# Learned estimates of DFT results for materials that may not exist (not first-principles results)

At the ML model of a learned potential level, a-Se0.7As0.17Ge0.13 shows a density of 4.1 g/cm³.
According to ML-r²SCAN+rVV10 with HSE06 band edges, 1L antimonene on a Ni(111) electrode (remark: this method failed a lab check) has an electron barrier of 0.9 eV.